Estimates for ideal, clean interfaces

I4/m Nb5Se4(100) on Pnma SrZrO3(001)
functional: surrogate r²SCAN+rVV10
remark: this method failed a lab check: work of separation
work of separation: 0.67 J/m^2

cubic NbN(100)/monoclinic Ni3Sn4(001) interface
functional: surrogate r²SCAN+rVV10
work of separation: 1.69 J/m^2

cubic Fe(111)/hexagonal NbN(10-10) interface
functional: surrogate r²SCAN+rVV10
work of separation: 2.92 J/m^2

La(111) on a C54-structured TiSi2(001) substrate
functional: surrogate r²SCAN+rVV10
remark: this method has passed no lab check, and failed one on pairs that react
work of separation: 2.55 J/m^2

cubic Ir(111)/hexagonal MoP(10-11) interface
functional: surrogate r²SCAN+rVV10
work of separation: 4.57 J/m^2

orthorhombic CoGe2(110)/cubic Ge(110) interface
functional: surrogate r²SCAN+rVV10
remark: this method failed a lab check: work of separation
work of separation: 2.14 J/m^2

tetragonal Mo2N(001)/cubic ThGe(100) interface
functional: surrogate r²SCAN+rVV10
work of separation: 3.64 J/m^2

hexagonal MoC(10-10)/cubic ScPt(110) interface
functional: surrogate r²SCAN+rVV10
work of separation: 3.8 J/m^2

Fd-3m SrPd2(110) on P63mc GaN(11-20)
functional: surrogate r²SCAN+rVV10
remark: this method failed a lab check: work of separation
work of separation: 1.75 J/m^2

orthorhombic Nb3B4(001)/orthorhombic NiB(010) interface
functional: surrogate r²SCAN+rVV10
work of separation: 4.26 J/m^2

Pm-3m RuAl(111) on Fd-3m YNi2(111)
functional: surrogate r²SCAN+rVV10
work of separation: 3.91 J/m^2

cubic SrHg(100)/tetragonal BaTiO3(100) interface
functional: surrogate r²SCAN+rVV10
remark: this method failed a lab check: work of separation
work of separation: 2.8 J/m^2

cubic BaNbO3(110)/cubic Li2Te(111) interface
functional: surrogate r²SCAN+rVV10
remark: this method failed a lab check: work of separation
work of separation: 0.67 J/m^2

Cmcm Sr3Sn2O7(100) on I-42d CdSnP2(100)
functional: surrogate r²SCAN+rVV10
work of separation: 0.73 J/m^2

orthorhombic ZrSi2(001)/rhombohedral KYS2(10-14) interface
functional: surrogate r²SCAN+rVV10
remark: this method failed a lab check: work of separation
work of separation: 0.63 J/m^2

tetragonal Nb5Si3(101)/hexagonal K3P(10-10) interface
functional: surrogate r²SCAN+rVV10
remark: this method failed a lab check: work of separation
work of separation: 1.25 J/m^2

cubic AlP(110)/tetragonal AgInSe2(101) interface
functional: surrogate r²SCAN+rVV10
work of separation: 0.62 J/m^2

rhombohedral CaCN2(01-12)/tetragonal Si3Ge(110) [diamond structure (100)] interface
functional: surrogate r²SCAN+rVV10
work of separation: 0.64 J/m^2

Mo(110) on MgCO3(10−14) (calcite structure)
functional: surrogate r²SCAN+rVV10
remark: this method failed a lab check: a work of adhesion's change between two substrates
work of separation: 0.75 J/m^2

tetragonal FePt(001)/orthorhombic MgB4(001) interface
functional: surrogate r²SCAN+rVV10
remark: this method failed a lab check: work of separation
work of separation: 4.73 J/m^2

cubic SrMnO3(100)/tetragonal Sr2ZnN2(001) interface
functional: surrogate r²SCAN+rVV10
work of separation: 3.46 J/m^2

Cmcm InVO4(010) on Pnma Ca3SiO(110)
functional: surrogate r²SCAN+rVV10
work of separation: 2.1 J/m^2

hexagonal NbN(10-12)/orthorhombic NbB(111) interface
functional: surrogate r²SCAN+rVV10
work of separation: 4.16 J/m^2

cubic SrPd2(110)/tetragonal ZnGeAs2(110) interface
functional: surrogate r²SCAN+rVV10
remark: this method failed a lab check: work of separation
work of separation: 1.82 J/m^2

tetragonal CuAl2(110)/tetragonal PdHg(110) interface
functional: surrogate r²SCAN+rVV10
work of separation: 2.49 J/m^2

TiAl(101) on a baddeleyite-structured HfO2(001) substrate
functional: surrogate r²SCAN+rVV10
remark: this method failed a lab check: a work of adhesion's change between two substrates
work of separation: 1.96 J/m^2

hexagonal Co(10-11)/cubic HoTe(100) interface
functional: surrogate r²SCAN+rVV10
work of separation: 2.13 J/m^2

hexagonal Pt2Si3(0001)/tetragonal ThOS(001) interface
functional: surrogate r²SCAN+rVV10
remark: this method failed a lab check: work of separation
work of separation: 1.1 J/m^2

hexagonal LiO(10-10)/hexagonal AlN(10-10) interface
functional: surrogate r²SCAN+rVV10
work of separation: 1.24 J/m^2

orthorhombic As2SO6(001)/trigonal SrMg2As2(0001) interface
functional: surrogate r²SCAN+rVV10
work of separation: 0.65 J/m^2

hexagonal NbB2(0001)/hexagonal YB2(10-11) interface
functional: surrogate r²SCAN+rVV10
work of separation: 3.65 J/m^2

cubic InP(110)/cubic CsBr(110) interface
functional: surrogate r²SCAN+rVV10
work of separation: 0.39 J/m^2